Estimates, from a fitted model

For each compound: ML-estimated elastic constant C11 [GPa]; ML-estimated total thermal conductivity [W/(cm K)]
Ga2 In3 P5 = 121, 0.14
BaS0.75Se0.25 = 89, 0.035
F2 = 6.3, 0.023
Ba0.25Yb0.75 = 23.9, 0.012
Al1 Sn1 = 88, 0.27
Hf0.276Ti0.644Se = 163, 0.030
Cu1 In2 Se4 = 54, 0.025
Nb0.54Mo0.46 = 362, 1.1